# Neural-network predictions for known or invented materials (not simulated directly)

[ML-DFT (r2SCAN)] Ca5CuAu2 (Pbam): Drude plasma frequency = 2.97 eV
[ML-hybrid DFT (HSE06)] CaBe3O4 (Pmn21), (110) surface, from the bulk band edges: IP = 6.11 eV
[ML-DFT (r2SCAN)] largely disordered WY gate on amorphous ZrO2 (remark: a learned potential made the glass): work per unit area to separate the interface without relaxation = 4.71 J m-2
[ML-DFT (r2SCAN)] FeAlTiTe4 (P422): shear modulus of elasticity = 24.2 GPa
[ML-PBEsol + SOC] Ti16AlIn (Pm): resistivity ρ at 300 K = 175 μΩ·cm
[ML-DFT (r2SCAN)] film of TiAl on diamond (100): γ_int = 2.78 J m-2
[ML-r2SCAN+rVV10] non-crystalline As63S37 (remark: a learned potential made the glass): ΔEf = 0.02 eV atom⁻¹
[ML-r2SCAN+D4] CuZr4S8 (P3m1): estimated band-gap energy = 0.00 eV
[ML-r2SCAN+rVV10] Pt2Se3 (Pbcn): formation energy from the elements = -0.31 eV atom⁻¹
[ML-hybrid DFT (HSE06)] ScInSe3 (Cmc21), interstitial Se (remark: further charges may be stable): (0/−1) acceptor level above the valence band = 1.48 eV
[ML-DFT (r2SCAN)] film of LaRh2 on GaN (0001): γ_int = 1.07 J m-2
[ML-DFT (r2SCAN)] Sr2La3In3F16(310) (Cm): specific surface energy = 0.37 J m-2